Mg4Ca7O11(010) surface in Cc
functional: ML-r2SCAN
E_vac − E_VBM: 4.22 eV

CuMgCdInTe4(110) surface in I-4
functional: ML-r2SCAN+rVV10
E_vac − E_VBM: 5.24 eV

C8H16Ag2N8Pt in P-1, (001) surface
functional: ML-r2SCAN+D4
E_vac − E_VBM: 5.19 eV

Cu3Ti2Nb2O12(010) surface in C2/m
functional: ML-r2SCAN+U
E_vac − E_VBM: 6.60 eV

FeF3 (iron(III) fluoride) in R-3c, (01-15)-oriented surface
functional: ML-r2SCAN
E_vac − E_VBM: 9.17 eV

Hg4Be3Ge3O13(110) surface in P-43n
functional: ML-r2SCAN
E_vac − E_VBM: 6.96 eV

CdZn(NH2)I3(010) surface in Pmn21
functional: ML-r2SCAN
E_vac − E_VBM: 6.34 eV

Ra2Cu2NpS5(101) surface in C2/m
functional: ML-r2SCAN+rVV10
E_vac − E_VBM: 4.27 eV

Rb2MgZn2Si2H10(001) surface in C2/c
functional: ML-r2SCAN
E_vac − E_VBM: 4.41 eV

Ga4As3P(010) surface in Pmn21
functional: ML-r2SCAN+rVV10
E_vac − E_VBM: 5.15 eV

Sr4Mg3CdH16(210) surface in Pnma
functional: ML-r2SCAN
E_vac − E_VBM: 5.32 eV

BaTe (barium telluride) in P-3m1, (01-12)-oriented surface
functional: ML-r2SCAN
E_vac − E_VBM: 4.47 eV

Ba2Bi3O2F9 in C2/m, (001) surface
functional: ML-r2SCAN
E_vac − E_VBM: 6.21 eV

CsCd2GaTe4 in Pmn21, (010) surface
functional: ML-r2SCAN+rVV10
E_vac − E_VBM: 3.86 eV

Ca6N3IBr2 in P-3m1, (10-10) surface
functional: ML-r2SCAN
E_vac − E_VBM: 4.38 eV

CaAl2SiS6(111) surface in Cmce
functional: ML-r2SCAN
E_vac − E_VBM: 6.18 eV

CSi in R-3m, (10-17) surface
functional: ML-r2SCAN
E_vac − E_VBM: 5.17 eV

Li2Ca3Zn2P4(0001) surface in P-3m1
functional: ML-r2SCAN
E_vac − E_VBM: 3.31 eV

NaBiS2 in R-3m, (10-14) surface
functional: ML-r2SCAN+rVV10
E_vac − E_VBM: 4.96 eV

Bi2SeS2(100) surface in Pnma
functional: ML-r2SCAN
E_vac − E_VBM: 5.65 eV

NaBTe(010) surface in Cmcm
functional: ML-r2SCAN
E_vac − E_VBM: 3.58 eV

As2SeS2 in P21/c, (001) surface
functional: ML-r2SCAN+rVV10
E_vac − E_VBM: 5.64 eV

Sr7Pr3SbRu7O35(11-1) surface in P-1
functional: ML-r2SCAN
remark: 4f levels left out
E_vac − E_VBM: 5.20 eV

Zn3CoO4(120) surface in Pmc21
functional: ML-r2SCAN+U
E_vac − E_VBM: 5.44 eV

Mg2Sn5N8(100) surface in P21/m
functional: ML-PBEsol
E_vac − E_VBM: 5.04 eV

CsLiTe(101) surface in P4/nmm
functional: ML-r2SCAN+rVV10
E_vac − E_VBM: 3.42 eV

Pb5(PO4)3F(11-20) surface in P63/m
functional: ML-r2SCAN
E_vac − E_VBM: 6.08 eV

ZnBeTe2(114) surface in P-4m2
functional: ML-r2SCAN
E_vac − E_VBM: 5.46 eV

LiMnP2O7(100) surface in P21
functional: ML-r2SCAN+rVV10
E_vac − E_VBM: 7.70 eV

LaB3O6 (lanthanum metaborate) in P63mc, (21-30)-oriented surface
functional: ML-r2SCAN
E_vac − E_VBM: 6.74 eV

NiBeGaSe3(010) surface in Cm
functional: ML-r2SCAN+rVV10
E_vac − E_VBM: 5.31 eV

AgCr2F7(010) surface in Imma
functional: ML-r2SCAN
E_vac − E_VBM: 5.92 eV